{"compound": "LaSi2 on ZnS(110)", "method": "ML-r²SCAN with HSE06 band edges", "remark": "this method failed a lab check", "electron barrier [eV]": 1.17}
{"compound": "Nb3Au2 contact on ZnO(0001)", "method": "ML-r²SCAN with HSE06 band edges", "remark": "this method failed a lab check", "electron barrier [eV]": -0.69}
{"compound": "Ca5Ag3 contact on Si(110)", "method": "ML-r²SCAN with HSE06 band edges", "remark": "this method failed a lab check", "electron barrier [eV]": 0.52}
{"compound": "LaSe contact on AlGaSb2(001)", "method": "ML-r²SCAN with HSE06 band edges", "remark": "this method failed a lab check", "electron barrier [eV]": 0.61}
{"compound": "Hf5Ga3 contact on diamond(110)", "method": "ML-r²SCAN with HSE06 band edges", "remark": "this method failed a lab check", "electron barrier [eV]": 4.32}
{"compound": "NbCr2 on SiGe(001)", "method": "ML-r²SCAN with HSE06 band edges", "remark": "this method failed a lab check", "electron barrier [eV]": 0.59}
{"compound": "V2H on 4H-SiC(000-1)", "method": "ML-r²SCAN with HSE06 band edges", "remark": "this method failed a lab check", "electron barrier [eV]": 1.11}
{"compound": "YRh5 contact on Si(111), with interfacial S", "method": "ML-r²SCAN with HSE06 band edges", "remark": "this method failed a lab check", "electron barrier [eV]": 0.52}
{"compound": "ZrW2 contact on AlGaSb2(110)", "method": "ML-r²SCAN with HSE06 band edges", "remark": "this method failed a lab check", "electron barrier [eV]": 0.34}
{"compound": "YGa2 on β-Ga2O3(-201)", "method": "ML-r²SCAN with HSE06 band edges", "remark": "this method failed a lab check", "electron barrier [eV]": -0.22}
{"compound": "HfIr3 contact on AlGaN2(000-1)", "method": "ML-r²SCAN with HSE06 band edges", "remark": "this method failed a lab check", "electron barrier [eV]": 2.23}
{"compound": "ErPt2 on 3C-SiC(001)", "method": "ML-r²SCAN with HSE06 band edges", "remark": "this method failed a lab check; 4f levels left out", "electron barrier [eV]": 0.66}
{"compound": "Yb3Ge5 on AlP(001)", "method": "ML-r²SCAN with HSE06 band edges", "remark": "this method failed a lab check", "electron barrier [eV]": 0.28}
{"compound": "RhAs contact on O-terminated diamond(110)", "method": "ML-r²SCAN with HSE06 band edges", "remark": "this method failed a lab check", "electron barrier [eV]": 3.59}
{"compound": "Ti contact on BAs(110)", "method": "ML-r²SCAN with HSE06 band edges", "remark": "this method failed a lab check", "electron barrier [eV]": 1.17}
{"compound": "Ti3Au contact on ZnO(0001)", "method": "ML-r²SCAN with HSE06 band edges", "remark": "this method failed a lab check", "electron barrier [eV]": -0.67}
{"compound": "V3Pt contact on AlP(001)", "method": "ML-r²SCAN with HSE06 band edges", "remark": "this method failed a lab check", "electron barrier [eV]": 0.70}
{"compound": "YGa2 contact on GaAs(001)", "method": "ML-r²SCAN with HSE06 band edges", "remark": "this method failed a lab check", "electron barrier [eV]": 0.40}
{"compound": "ZrMo2 contact on GaSb(001)", "method": "ML-r²SCAN with HSE06 band edges", "remark": "this method failed a lab check", "electron barrier [eV]": 0.33}
{"compound": "SrSi on AlGaN2(000-1)", "method": "ML-r²SCAN with HSE06 band edges", "remark": "this method failed a lab check", "electron barrier [eV]": 2.26}
{"compound": "Ti2N contact on Cd2SeTe(001)", "method": "ML-r²SCAN with HSE06 band edges", "remark": "this method failed a lab check", "electron barrier [eV]": -0.05}
{"compound": "PdSn contact on ZnO(10-10)", "method": "ML-r²SCAN with HSE06 band edges", "remark": "this method failed a lab check", "electron barrier [eV]": 0.07}
{"compound": "Hf3Si2 on Ge(001)", "method": "ML-r²SCAN with HSE06 band edges", "remark": "this method failed a lab check", "electron barrier [eV]": 0.50}
{"compound": "Nb3Ga contact on 4H-SiC(000-1)", "method": "ML-r²SCAN with HSE06 band edges", "remark": "this method failed a lab check", "electron barrier [eV]": 1.48}